Surrogate-model predictions

4H-SiC in P63mc, O on Si's site next to Te on Si's site | surrogate HSE06 (remark: shallow levels aren't counted) | transition level above valence band (+1/0): 2.08 eV